Machine-learning estimates, not calculations

{"compound": "Al2O3", "space_group": "C2/m", "system": "silver diffusing interstitially, θ-phase, q = +2", "method": "ML-predicted DFT-HSE06", "migration barrier [eV]": 0.48}
{"compound": "zincblende SiC", "system": "vacancy–phosphorus complex (V(C)–P(Si))", "method": "surrogate DFT-HSE06", "binding energy of the complex for (P(Si)-V(C))^{+2} formed from P(Si)^{+1} + V(C)^{+1} (> 0 is attractive) [eV]": 0.28}
{"compound": "HfO2", "space_group": "Pca2_1", "system": "nickel diffusing interstitially, polar orthorhombic, q = +1", "method": "estimated DFT-r2SCAN", "migration barrier [eV]": 1.71}
{"compound": "GaN", "space_group": "P63mc", "system": "Nb migration by the vacancy mechanism, wurtzite, on Ga's site, paired with a vacancy of Ga, charge -3", "method": "ML-DFT-r2SCAN", "migration barrier [eV]": 2.49}